S vacancy in BiSbO2S (Cmc21) was studied in ML-r2SCAN with HSE06 band edges (remark: further charges may be stable), where its (0/-) CTL above the VBM equals 1.90 eV.
Al on Sn's site in BeSnP2 (I-42d) was studied in ML-r2SCAN with HSE06 band edges (remark: further charges may be stable), where its (0/-) CTL above the VBM equals 0.03 eV.
Dy on Ag's site in CaAgScS3 (Cmcm) was studied in ML-r2SCAN+rVV10 with HSE06 band edges (remark: further charges may be stable; 4f levels left out), where its (0/-) CTL above the VBM equals 2.08 eV.
A Si substitutional on P in AgSrP (#194) was studied in ML-r2SCAN with HSE06 band edges (remark: further charges may be stable), where its (0/-) CTL above the VBM equals 0.00 eV.
A N substitutional on S in BPS4 (#23) was studied in ML-r2SCAN+rVV10 with HSE06 band edges (remark: further charges may be stable), where its (0/-) CTL above the VBM equals 1.10 eV.
Within ML-HSE06, a Hf-on-Sr antisite defect in HfSr6O8 (#225) (remark: further charges may be stable) is found to have a (0/-) CTL above the VBM of 5.33 eV.
Within ML-DD-RSH-CAM, Si vacancy in RbSiAsTe (P63mc) (remark: further charges may be stable) is found to have a (0/-) CTL above the VBM of 1.07 eV.
A vacancy on the Pd sublattice in Na2PdSe2O6 (#12) was studied in ML-r2SCAN with HSE06 band edges (remark: further charges may be stable), where its (0/-) CTL above the VBM equals 0.98 eV.
Within ML-r2SCAN+rVV10 with HSE06 band edges, a Fe substitutional on Ga in GaAs (#186) (remark: further charges may be stable) is found to have a (0/-) CTL above the VBM of 0.56 eV.
Within ML-HSE06, S on Ga's site in CdGa2S4 (I-4) (remark: further charges may be stable) is found to have a (0/-) CTL above the VBM of 1.72 eV.
Within ML-r2SCAN with HSE06 band edges, a Ti substitutional on vanadium in WV2O8 (#8) (remark: further charges may be stable) is found to have a (0/-) CTL above the VBM of 0.98 eV.
Within ML-r2SCAN with HSE06 band edges, a B substitutional on vanadium in VSm7O4Se8 (#55) (remark: further charges may be stable; 4f levels left out) is found to have a (0/-) CTL above the VBM of 1.30 eV.